# Machine-learning estimates for real and hypothetical materials

At the ML-DFT-r2SCAN level, Ba2Ag3AlGe4 (P-4m2) shows a position of the lowest plasmon resonance of 12.0 eV.

At the ML-DFT-r2SCAN level, Pd4Pt4Sr3 (I41/acd) shows a position of the lowest plasmon resonance of 10.1 eV.

According to ML-DFT-r2SCAN, AgBa3Y2 (Fmmm) has a position of the lowest plasmon resonance of 8.1 eV.

At the ML-DFT-r2SCAN level, Ba2GaIn3Sn4 (P-4m2) shows a position of the lowest plasmon resonance of 11.1 eV.